ZrO2(001) (baddeleyite structure) covered by Sb(0001) was studied in ML-r2SCAN+rVV10 with HSE06 band edges, where its Φ_Bn equals 1.5 eV. Within ML-r2SCAN+rVV10 with HSE06 band edges, Ni(111) on ZnO(11−20) (wurtzite structure) is found to have a Φ_Bn of 0.2 eV. BeAl2O4(100) (olivine structure) covered by Pd(001) was studied in ML-r2SCAN+rVV10 with HSE06 band edges, where its Φ_Bn equals 5.7 eV. LiNbO3(11−20) (lithium niobate structure) covered by Ba(110) was studied in ML-r2SCAN+rVV10 with HSE06 band edges, where its Φ_Bn equals 0.4 eV. Within ML-r2SCAN+rVV10 with HSE06 band edges, AlN(11−20) (wurtzite structure) covered by CuPd(110) is found to have a Φ_Bn of 3.3 eV. Ag(001) on MgF2(110) (rutile structure) was studied in ML-r2SCAN+rVV10 with HSE06 band edges, where its Φ_Bn equals 2.6 eV. Within ML-r2SCAN+rVV10 with HSE06 band edges, Cr(110) on SiC(110) (zinc blende structure) is found to have a Φ_Bn of 0.5 eV. Within ML-r2SCAN+rVV10 with HSE06 band edges, Sc2O3(110) (bixbyite structure) covered by Au(001) is found to have a Φ_Bn of 3.1 eV. Ir(111) on PbF2(111) (fluorite structure) was studied in ML-r2SCAN+rVV10 with HSE06 band edges, where its Φ_Bn equals 2.9 eV. Hf-terminated SrHfO3(101) (orthorhombic perovskite structure) covered by Pd(111) was studied in ML-r2SCAN+rVV10 with HSE06 band edges, where its Φ_Bn equals 3.3 eV. Within ML-r2SCAN+rVV10 with HSE06 band edges, ZnWO4(010) (wolframite structure) covered by Pb(111) is found to have a Φ_Bn of 0.5 eV. Within ML-r2SCAN+rVV10 with HSE06 band edges, YOF(0001) (rhombohedral oxyfluoride structure) covered by CuZn(110) is found to have a Φ_Bn of 3.2 eV. Within ML-r2SCAN+rVV10 with HSE06 band edges, CuPd(110) on Al2O3(11−20) (corundum structure) is found to have a Φ_Bn of 3.6 eV. Within ML-r2SCAN+rVV10 with HSE06 band edges, ZnWO4(010) (wolframite structure) covered by Ag(111) is found to have a Φ_Bn of 0.7 eV. Within ML-r2SCAN+rVV10 with HSE06 band edges, LaScO3(100) (orthorhombic perovskite structure) covered by Os(0001) is found to have a Φ_Bn of 2.5 eV. KCl(110) (rock salt structure) covered by Cr(110) was studied in ML-r2SCAN+rVV10 with HSE06 band edges, where its Φ_Bn equals 1.7 eV. Al2O3(100) (β-gallia structure) covered by Rh(001) was studied in ML-r2SCAN+rVV10 with HSE06 band edges, where its Φ_Bn equals 2.9 eV. Within ML-r2SCAN+rVV10 with HSE06 band edges, SrO(110) (rock salt structure) covered by TiN(001) is found to have a Φ_Bn of 0.8 eV. Within ML-r2SCAN+rVV10 with HSE06 band edges, LaGaO3(120) (orthorhombic perovskite structure) covered by RuAl(110) is found to have a Φ_Bn of 2.3 eV. Ni(001) on CaMoO4(112) (scheelite structure) was studied in ML-r2SCAN+rVV10 with HSE06 band edges, where its Φ_Bn equals 0.7 eV. Ni(111) on ZrO2-ended BaZrO3(001) (cubic perovskite structure) was studied in ML-r2SCAN+rVV10 with HSE06 band edges, where its Φ_Bn equals 1.8 eV. HfO2(101) (tetragonal zirconia structure) covered by Cd(0001) was studied in ML-r2SCAN+rVV10 with HSE06 band edges, where its Φ_Bn equals 1.8 eV. Within ML-r2SCAN+rVV10 with HSE06 band edges, Be(0001) on YF3(001) (β-YF3 structure) is found to have a Φ_Bn of 4.2 eV. Within ML-r2SCAN+rVV10 with HSE06 band edges, BaSO4(100) (baryte structure) covered by Ni(111) is found to have a Φ_Bn of 3.3 eV.